README: all listed values are machine-learned estimates of what the stated method would give and should not be cited as calculations or measurements. Some random noise has been added.

We consider one O atom in place of a host P atom in the first coordination shell of one Si atom in place of a host P atom in GaP (F-43m) (remark: all defects neutral), for which the surrogate HSE06 defect-defect binding energy is about 1.81 eV.
The pair dissociation energy (energy needed to split the neutral pair into isolated neutral defects) for one Mn atom in an interstitial position paired with one Ru atom in place of a host Sr atom at nearest-neighbour distance in tetragonal SrTiO3, according to surrogate HSE06, is 3.2 eV.
Entry for substitutional Mo on the Ca site and an interstitial Na atom on neighbouring sites in CaF2: surrogate HSE06 complex binding energy (sum of the two neutral formation energies minus that of the neutral pair) = 0.8 eV.
Within surrogate HSE06, the pair dissociation energy (energy needed to split the neutral pair into isolated neutral defects) for the B_N substitutional defect in the first coordination shell of interstitial N in Si2N2O (Cmc21) comes to about 4.0 eV.
For substitutional Ge on the Al site and a single Bi atom replacing N on neighbouring sites in wurtzite AlN, the pair dissociation energy (energy needed to split the neutral pair into isolated neutral defects) at the surrogate HSE06 level of theory is 0.26 eV.
If you need the pair binding energy (energy of the isolated neutral defects minus that of the neutral pair) for the 1NN complex of Pt on the B sublattice with the Ru interstitial in bulk hexagonal BN, surrogate HSE06 gives about 3.2 eV.
For a complex of the Sb-on-Sc substitution and an extra Au atom between lattice sites at nearest-neighbour separation in Sc2O3, we find the surrogate HSE06 binding energy (neutral pair relative to its separate neutral parts, positive if bound) to be 3.7 eV.
